formula	symmetry	case	theory	remark	result
H13 Li1 Mg2 Ra4	P-1	-	ML-r2SCAN+rVV10	-	G-modulus 21 GPa
amorphous Si2Tm2O7 on monolayer MoS2	-	-	ML-r2SCAN with hybrid band edges	a learned potential made the glass; this method failed a lab check; 4f levels left out	conduction-edge offset (Si2Tm2O7 minus MoS2) 2.9 eV
RbNaSe	Pnma	Se vacancy	ML-hybrid DFT (HSE06)	further charges may be stable	transition level ε(0/+1) measured from the VBM 2.4 eV
S2O3F2	P-1	interstitial S	ML-r2SCAN+rVV10 with HSE06 band edges	further charges may be stable	transition level ε(-1/0) measured from the VBM 3.7 eV
ZnI2 (2L)	-	-	ML-r2SCAN+rVV10	this method failed a lab check	work of separation 0.19 J m⁻²
Cs4PbCl6	R-3c	-	ML-r2SCAN+rVV10	-	hole mass 9 m0
Si0.09375Ge0.90625/Si0.6875Ge0.3125 heterojunction grown on Si0.5Ge0.5(001)	-	-	ML-HSE06+SOC	this method failed a lab check	electron barrier from Si0.09375Ge0.90625 into Si0.6875Ge0.3125 -0.4 eV
Ir1 Mg1 Pt1 Sc1	F-43m	-	ML-DFT (r2SCAN)	-	predicted bandgap energy 0.0 eV
In2 O1 Ti2(0001) surface	P-3m1	-	ML-r2SCAN+rVV10	-	electron work function 4.2 eV
Co3 P2 S12 Ta1	Imm2	-	ML-r2SCAN+U and HSE06	-	high-frequency dielectric constant ε∞ 6.6
Al1 Co1 Ir1 Nb1	C222	-	ML-DFT (r2SCAN)	-	G-modulus 97 GPa
P1 Ru2 Zn1	C2/m	-	ML-DFT (r2SCAN)	-	compression modulus 205 GPa